# Approximate values from a learned model for real and hypothetical materials (not first-principles results)

Calculations on Ba₃Zn₃Ga₆Ni₂Pd [#160] with ML-r2SCAN yield a lowest plasma frequency of 2.3 eV.